# Neural-network predictions for possibly hypothetical materials (not calculations)

According to an ML model of the study of a defect (r2SCAN+rVV10, against HSE06's band edges, with one trapped carrier's self-interaction removed), lithium incorporated on the magnesium sublattice in tetragonal Mg₃CdTe₄ in I4̄2m (remark: further charges may be stable) has an energy of formation of the defect with the Fermi energy at the gap centre, in the growth limit that favours it of 0.18 eV.